crystal  symmetry  case  functional  remark  result
InGaAs (In fraction 0.4375)/InGaAs (In fraction 0.3125), coherently strained to (001)-oriented GaAs  -  -  ML-HSE06 + SOC  this method failed a lab check  VBM of In₀.₄₃₇₅Ga₀.₅₆₂₅As relative to In₀.₃₁₂₅Ga₀.₆₈₇₅As 0.03 eV
amorphous Zr45Si33Ba22 oxide  -  -  ML-r2SCAN  a learned potential made the glass  low-frequency dielectric constant 13.4
SrPr₂Si₂S₈  Cc  -  ML-DD-RSH-CAM  4f levels left out  predicted bandgap 4.29 eV
melt-quenched amorphous Si₀.₅₆B₀.₂₄Sc₀.₂O₁.₇₈  -  -  ML-r²SCAN+rVV10  a learned potential made the glass  E_form -3.01 eV per atom
In0.375Ga0.625As/Cd0.875Mg0.125S0.6875Se0.3125 on InP(001)  -  -  ML-HSE06 + SOC  this method failed a lab check  VBM of In₀.₃₇₅Ga₀.₆₂₅As relative to Cd₀.₈₇₅Mg₀.₁₂₅S₀.₆₈₇₅Se₀.₃₁₂₅ 1.27 eV
Nb₂O₃(WO₄)₂  R-3m  -  ML-r²SCAN+rVV10  -  heat of formation -2.54 eV per atom
MgCrOF₅  P-1  -  ML-r²SCAN+U  without LO-TO splitting  highest optical phonon frequency at Γ 894 cm⁻¹
Nb₁₀Ga₆C (0001) surface  P-31m  -  ML-RPBE  -  RPBE-calculated adsorption energy E_ads for CO -2.34 eV
double perovskite Lu₂CoMnO₆  -  -  ML-r²SCAN+U  without LO-TO splitting  highest optical phonon frequency at Γ 639 cm⁻¹
Mg2HgSe3  Cc  Hg on Se's site  ML-HSE06  further charges may be stable  (0/-1) level relative to the valence band maximum 2.31 eV
RbPaSb₂  R-3m  -  ML-r2SCAN  -  electronic part of the relative permittivity (ε_el) 10.9
V3Ni on amorphous HfO2 with 2 O/nm² between them  -  -  ML-r2SCAN  a learned potential made the glass; this method failed a lab check  effective gate work function φ_m,eff 3.96 eV
Al9Fe6Rh5O5  Imm2  -  ML-r2SCAN  -  ħω_p 1.94 eV
Mo₁₆AsRh₂C₈  I4/mmm  -  ML-r2SCAN  -  heat of formation -0.09 eV per atom
melt-quenched amorphous As₃₀Ga₁₈S₃₇Se₁₅  -  -  ML-r²SCAN+D3  a learned potential made the glass  E_form -0.28 eV per atom
GaAsP (P fraction 0.375)/ZnS, coherently strained to (001)-oriented AlAs  -  -  ML-HSE06 + SOC  this method failed a lab check  VBM of GaAs₀.₆₂₅P₀.₃₇₅ relative to ZnS 1.24 eV
cubic PtP₂(110) on top of monoclinic Sc₂Si₂O₇(010)  -  -  ML-r²SCAN+rVV10  this method failed a lab check  W_sep 0.90 J m-2
Au₂Ti₅Sn₁₇O₄₈ (10-1) surface  C2  from the bulk band edges  ML-HSE06  -  VBM depth below vacuum 8.02 eV
GdSn₂TaV₈O₂₈  P2₁/c  -  ML-r2SCAN  -  electronic part of the relative permittivity (ε_el) 3.74
ZnSeTe (Te fraction 0.25)/SiGe (Ge fraction 0.5), coherently strained to (110)-oriented Si₀.₇₅Ge₀.₂₅  -  -  ML-HSE06 + SOC  this method failed a lab check  VBM of ZnSe₀.₇₅Te₀.₂₅ relative to Si₀.₅Ge₀.₅ -0.57 eV
melt-quenched amorphous Ti₀.₇₁La₀.₂₉O₁.₈₅₅  -  -  ML-r²SCAN+rVV10  a learned potential made the glass  Young modulus 106 GPa
Ba₂GaSe  R-3m  -  ML-r²SCAN+rVV10  -  B_0 27.1 GPa
amorphous Sc76Mg24 oxynitride with 50% N  -  -  ML-r²SCAN+rVV10  a learned potential made the glass  density (d) 3.62 g/cc
Bi3Mn2SbTeS7  P21/m  (101) surface  ML-r²SCAN+rVV10  -  VBM depth below vacuum 5.00 eV
melt-quenched amorphous In₀.₄₉Pb₀.₃₆Ga₀.₁₅O₁.₃₂  -  -  ML-r2SCAN  a learned potential made the glass  low-frequency dielectric constant 17.6
HfZr₂Rh  P4/mmm  paired Rh-on-Hf and Hf-on-Rh antisites, charge: 0  ML-r2SCAN  -  swap energy ΔE_swap for two nearby atoms 1.25 eV
C19H15NO3S  P-1  O migration by the interstitial mechanism, path: the easiest  ML-r²SCAN on a learned potential's paths  -  migration energy 0.80 eV
Ta4SiC2  Cmcm  (001) surface  ML-r2SCAN  -  vacuum work function 3.95 eV
Mg₃PtPbI₉Br₃ (11-1) surface  P-1  -  ML-r²SCAN+rVV10  -  specific surface energy 0.16 J m-2
SrBa₂AuZn  I4mm  -  ML-r2SCAN  -  B_0 21.4 GPa
LaAu₃O₆  P2₁/c  -  ML-r2SCAN  -  heat of formation -1.12 eV per atom
Cu₆Zn₃Sn₃Se₄S₈  Cm  magnesium replacing copper  an ML model of the study of a defect (r²SCAN, against HSE06's band edges)  further charges may be stable  energy of formation of the defect with the Fermi energy at the gap centre, in the growth limit that favours it 0.51 eV